Calculated results with some random noise added

bixbyite In2O3 (space group Ia-3), oxygen vacancy neighboring a carbon-on-oxygen substitution / approximate HSE / binding energy Eb (positive = bound) for neutral pair from neutral constituents: 1.97 eV
diamond cubic Si, substitutional sulfur impurity neighboring a substitutional carbon impurity / approximate HSE / binding energy Eb (positive = bound) for C(Si)[0] + S(Si)[+] → (C(Si)–S(Si))[+]: 0.78 eV
cubic ZnTe, tellurium vacancy neighboring a chlorine-on-tellurium substitution / approximate HSE (remark: the host may rearrange around Cl_Te–v_Te(+1); v_Te can rearrange into a lower defect) / binding energy Eb (positive = bound) for EF = Ev + Eg/2: 0.38 eV
theta-Al2O3, hydrogen at an interstitial site neighboring a hafnium-on-aluminum substitution / approximate HSE / (0/-) acceptor level above the valence band: 5.87 eV
tetragonal ZrSiO4 (space group I41/amd), gallium diffusing interstitially, zircon-type, triply positive / approximate HSE / Em along [0 0 1]: 0.25 eV
Rh (space group Fm-3m), Ge migration by the vacancy mechanism, fcc, on Rh's site, paired with a vacancy of Rh / approximate r²SCAN / 3D migration barrier: 1.69 eV
tetragonal GeO2 (space group P42/mnm), zinc diffusing interstitially, rutile, doubly positive / approximate r²SCAN / Em along [0 0 1]: 0.39 eV
2H-MoS2 (space group P63/mmc), F on S's site next to Re on Mo's site / approximate HSE (remark: the donor level of Re_Mo is probably too deep) / binding energy Eb (positive = bound) for F(S)[0] + Re(Mo)[+] → (F(S)–Re(Mo))[+]: 0.05 eV